# Learned estimates of DFT results

ML-PBE0 predicts that AcZrTaO₆ [Pna2₁] has an electronic permittivity of 4.19. ML-r2SCAN and HSE06 gives AgFeV₂O₇ [P1̄] an electronic permittivity of 4.75.